Estimates, from a fitted model

Columns: ML-estimated shear modulus μ [gigapascals]; ML-estimated melting point [kelvin]; ML-estimated incompressibility [GPa]
WTiV = 66, 2138, 191
Cr₁.₅₃Mn₀.₇₅Sn₁.₄₇Sb₀.₂₅ = 45.3, 1223, 84
KAl₄Cu₂Cl₁₇ = 6.1, 506, 11.7
Mn₃BrF₁₅ = 11.9, 451, 17.5
NbCr2S8Br = 20.7, 1115, 29.8
ZrBr₄ = 6.2, 593, 10.6
HfH = 62, 1629, 125
Ga₂Zr₂O₇ = 98, 1966, 208
V₀.₄₄₂₅Mn₀.₄₄₂₅Al₀.₁₁₂O₀.₀₀₁₈ = 77, 1570, 137
NbVRh = 75, 1760, 224
Ti₂.₂₅Hf₀.₇₅Al₁.₁C₁.₈ = 121, 2406, 157
Ce₀.₀₁Nd₀.₉₉ = 15.6, 1249, 32.2
Mg₃Rh₂ = 40.4, 1256, 94
SrHfAs₂O₈ (C2/m) = 38.7, 1641, 60
TaC₀.₉₀₆₂N₀.₀₅₇₈ = 216, 3809, 344
Cr0.7Bi0.3SbO4 = 90, 1704, 151
NaY₂Cl₇ = 10.0, 868, 21.4
CdGa₃SiP₅ = 47.7, 1453, 87
NaAs₂I₇ = 6.6, 485, 12.9
Sc₀.₈₆Nb₀.₁₄Fe₂ = 62, 1590, 135
ZrC₀.₁₉₈N₀.₇₉₂ (Fm3̄m) = 166, 3362, 235
K₄MgTeMo₂O₁₂ = 33.9, 1229, 60
CO4 = 6.2, 206, 7.8
Be₂Ge = 96, 1567, 101
ZrFe₁.₉₆Ru₀.₀₄ (Fd3̄m) = 74, 1912, 145
CsCa0.25Sr0.75F3 = 21.9, 1299, 42.3
Na₄(OH)₃Cl = 11.6, 758, 21.1
Te3Cd2S6Se2 = 12.5, 734, 25.1
Ta₀.₇Zr₂.₃Ga₁.₁C₁.₈ = 112, 2437, 170
V₁.₂₆Ru₀.₇₄ (Pm3̄m) = 107, 2021, 237
Ru₃Si₂ = 101, 1971, 248
GaNiAg = 41.0, 1013, 125